crystal	symmetry	case	functional	remark	result
Sn4ZnNi	#97	-	ML-r2SCAN	-	predicted E_gap 0.0 eV
trigonal lanthanum oxyselenide (0001)/orthorhombic copper antimony disulfide (001) heterojunction	-	-	ML-r2SCAN+rVV10 with HSE06 band edges	-	VBO (La2O2Se relative to CuSbS2) 0.0 eV
HfC on Si(001), with segregated Mo	-	-	ML-r2SCAN	-	interface energy E_int 1.3 J/m²
Ti2Mo15P15	R3m	-	ML-r2SCAN	-	modulus of rigidity 117 GPa
Sn2PtBaSi	#107	-	ML-r2SCAN	-	plasma frequency 4.2 eV
TaI2Cl2	#71	Cl-site O (OCl)	ML-HSE06	further charges may be stable	E(+/0) - E_VBM 0.4 eV
Ru with Tl in solid solution (600 K)	-	-	ML-r2SCAN	-	free energy of solute segregation to grain boundaries -1.0 eV
amorphous (HfO2)0.64(SiO2)0.36	-	-	ML-r2SCAN+rVV10	a learned potential made the glass	elastic modulus 110 GPa
rhombohedral IGZO(11-20) contacted by cubic titanium nitride (100)	-	-	ML-r2SCAN+rVV10 with HSE06 band edges	this method failed a lab check	n-type Schottky barrier height -0.2 eV
ordered Mg0.9375Hg0.0625S	#9	-	ML-r2SCAN	-	bulk modulus B 59 GPa
Ta12Bi3YO36	#8	-	ML-r2SCAN	-	m_h 5 m₀
NbZnO3F (10-1) surface	#12	from the bulk band edges	ML-r2SCAN	-	ionization potential 7.6 eV
cubic copper tantalum sulfide (100) contacted by tetragonal VNi3(001)	-	-	ML-r2SCAN+rVV10 with HSE06 band edges	this method failed a lab check	n-type Schottky barrier height 1.1 eV
K4Rb2Ti2O7	P21/c	(010) surface	ML-r2SCAN	-	specific surface energy 0.4 J/m²
amorphous Si53B20Ta18Y9 oxide	-	-	ML-r2SCAN with HSE06's shift	a learned potential made the glass; this method failed a lab check	predicted Tauc band gap 5.4 eV
Al2Mn6C	#225	-	ML-r2SCAN, quasi-harmonic to first order	-	r²SCAN orientation-averaged coefficient of linear thermal expansion at 300 K 12 10⁻⁶/K
Ga3InAs4	P-43m	As on In's site	ML-HSE06	further charges may be stable	E(0/−) - E_VBM 1.5 eV
bct indium	-	dilute Bi solute	ML-r2SCAN	-	enthalpy of dissolution of the solute from its elemental form 0.4 eV
BaSiF6·2H2O	#14	-	ML-r2SCAN	-	modulus of rigidity 16 GPa
TiSr6O8	#225	Ti-site Cr (CrTi)	ML-DD-RSH-CAM	further charges may be stable	E(+/0) - E_VBM 1.6 eV
Ti2Sn3Ge9Pb2O32	#3	-	ML-r2SCAN	without LO-TO splitting	highest phonon wavenumber at q = 0 (without LO–TO splitting) 862 cm⁻¹
orthorhombic Ag2GeS3(100)/orthorhombic arsenic pentoxide (100) heterojunction	-	-	ML-r2SCAN+rVV10 with HSE06 band edges	-	VBO (Ag2GeS3 relative to As2O5) 2.9 eV
NbTa12Y3O36	#6	neutral missing O atom (VO), μ_O at the O-rich limit	ML-r2SCAN+U	-	defect formation energy 5.7 eV
ScGa–germanium(111) interface	-	-	ML-r2SCAN	-	interface energy E_int -0.2 J/m²